Estimates for ideal, clean interfaces

compound; theory; remark; result
P6₂22 NbSi₂(0001)/R-3c TeO₃(0001); estimated r2SCAN+rVV10; this method failed a lab check: work of separation; separation work 5.22 J/m²
R-3m PdCoO₂(01-12)/I-42d ZnSnP₂(101); estimated r2SCAN+rVV10; this method failed a lab check: work of separation; separation work 1.45 J/m²
Fd-3m LuRh₂(100)/R-3m KErS₂(10-14); estimated r2SCAN+rVV10; this method failed a lab check: work of separation; separation work 1.32 J/m²
Pnma La₂TiO₅(001)/Cmc2₁ Cs₂Se₃(010); estimated r2SCAN+rVV10; -; separation work 0.6 J/m²
Pnma YCrO₃(001)/P4₂/mnm MgF₂(110); estimated r2SCAN+rVV10; -; separation work 0.83 J/m²
Pnma Cr3C2(001) on Pm-3m VIr3(110); estimated r2SCAN+rVV10; -; separation work 5.53 J/m²
Pnma ZrGe(001)/P4₂/nmc HfO₂(100); estimated r2SCAN+rVV10; this method failed a lab check: work of separation; separation work 1.56 J/m²
P4₂/mnm RuO₂(110)/Pm-3m PdCu₃(110); estimated r2SCAN+rVV10; -; separation work 1.92 J/m²
I4/mmm WSi₂(001)/Fm-3m Rh(100); estimated r2SCAN+rVV10; -; separation work 5.56 J/m²
R-3m CaCN₂(01-12)/I-42m Cu₂CdSnS₄(001); estimated r2SCAN+rVV10; -; separation work 0.55 J/m²
Pm-3m TiIr₃(100)/P-3m1 PtSe₂(0001); estimated r2SCAN+rVV10; -; separation work 2.21 J/m²
Cmcm CrB(010)/P6₃/mmc CuScO₂(10-10); estimated r2SCAN+rVV10; this method failed a lab check: work of separation; separation work 2.06 J/m²
P4/nmm LaOBr(001)/Ibam SiSe₂(010); estimated r2SCAN+rVV10; -; separation work 0.32 J/m²
P3₁21 GeO₂(10-11)/Fmmm Cs₂P₃(001); estimated r2SCAN+rVV10; -; separation work 0.65 J/m²
I4/mmm HfH₂(101)/I4/mcm Nb₅Ge₃(211); estimated r2SCAN+rVV10; -; separation work 2.54 J/m²
C2/m Nb2Se(001) on P3121 BeF2(10-11); estimated r2SCAN+rVV10; this method failed a lab check: work of separation; separation work 0.61 J/m²
Fm-3m Au(111) on Pm-3n Nb3Pt(100); estimated r2SCAN+rVV10; -; separation work 3.72 J/m²
RuAl(110) in contact with MoN-terminated MoN(11−20); estimated r2SCAN+rVV10; this method has passed no lab check, and failed one on pairs that react; ideal work of separation (W_sep) 3.85 J/m²
P-42₁c Pd₄S(110)/P4/mbm Hf₃Si₂(100); estimated r2SCAN+rVV10; -; separation work 5.46 J/m²
I4₁/amd Sn(101)/F-43m ZnTe(110); estimated r2SCAN+rVV10; this method failed a lab check: work of separation; separation work 0.45 J/m²
P6₃/mmc Ti(10-11)/Fd-3m LaNi₂(110); estimated r2SCAN+rVV10; -; separation work 3.58 J/m²
I4₁md NbAs(001)/P6₃/mmc Dy(0001); estimated r2SCAN+rVV10; -; separation work 3.44 J/m²
Ta(110) in contact with La₂SiO₅(100); estimated r2SCAN+rVV10; this method failed a lab check: a work of adhesion's change between two substrates; ideal work of separation (W_sep) 1.53 J/m²
I41/amd LuVO4(110) on Pmn21 Cu2CdSiS4(110); estimated r2SCAN+rVV10; -; separation work 0.52 J/m²